Estimated by a model fitted to DFT

| compound | symmetry | case | functional | remark | result |
|---|---|---|---|---|---|
| HfO2 | Pca21 | Lu on Hf's site next to interstitial Mn | ML-predicted HSE06 hybrid DFT | shallow levels aren't counted | (+/0) CTL above the VBM 3.01 eV |
| α-Al2O3 | R-3c | Be on Al's site next to Br on O's site | ML-HSE06 hybrid DFT | shallow levels aren't counted | (2+/+) CTL above the VBM 0.85 eV |
| wurtzite gallium mononitride | - | Sr_Ga-As_N pair | surrogate HSE06 hybrid DFT | shallow levels aren't counted | acceptor ionization energy (0/-) 1.3 eV |
| hafnium zirconate (HfZrO4) | Pc, #7 | Zn_Zr-Al_Hf pair, an ordered alloy | ML-HSE06 hybrid DFT | shallow levels aren't counted | acceptor ionization energy (0/-) 1 eV |
| sphalerite (zinc monosulfide) | - | Y_Zn-S_Zn pair | ML-HSE06 hybrid DFT | shallow levels aren't counted | (2+/+) CTL above the VBM 0.22 eV |
| β-gallium sesquioxide | C2/m, #12 | Sr_Ga-As_Ga pair | surrogate HSE06 hybrid DFT | shallow levels aren't counted | (+/-) CTL above the VBM 3.3 eV |
| zinc-blende GeSi | F-43m, #216 | Au_Ge-As_Si pair, an ordered alloy | ML-HSE06 hybrid DFT | shallow levels aren't counted | (+/0) CTL above the VBM 0.01 eV |
| 4H-carborundum | - | Sn_C-S_Si pair | surrogate HSE06 hybrid DFT | shallow levels aren't counted | (+/0) CTL above the VBM 2.13 eV |
| α-quartz silicon(IV) oxide | - | Fe_i-Al_Si pair | ML-predicted HSE06 hybrid DFT | shallow levels aren't counted | acceptor ionization energy (0/-) 5.56 eV |
| rutile GeO2 | P42/mnm | S on O's site next to interstitial F | surrogate HSE06 hybrid DFT | shallow levels aren't counted | (+/-) CTL above the VBM 1.72 eV |
| calcium difluoride (CaF2) | Fm-3m, #225 | Ni_Ca-As_Ca pair | estimated HSE06 hybrid DFT | shallow levels aren't counted | (3+/2+) CTL above the VBM 2.24 eV |
| magnesium monoxide (MgO) | Fm-3m, #225 | N_O-C_O pair | ML-HSE06 hybrid DFT | shallow levels aren't counted | (2+/+) CTL above the VBM 2.39 eV |
| ZB indium monophosphide | - | Co_i-B_In pair | estimated HSE06 hybrid DFT | shallow levels aren't counted | (2+/+) CTL above the VBM 0.38 eV |
| diamond (carbon) | - | Li_i-Li_i pair | estimated HSE06 hybrid DFT | shallow levels aren't counted | (+/0) CTL above the VBM 2.82 eV |
| wurtzite AlN | P63mc | C on N's site next to Cd on Al's site | ML-HSE06 hybrid DFT | shallow levels aren't counted | acceptor ionization energy (0/-) 1.43 eV |
| cubic diindium trioxide | - | Sr_In-Hf_In pair | estimated HSE06 hybrid DFT | shallow levels aren't counted | (+/0) CTL above the VBM 0.34 eV |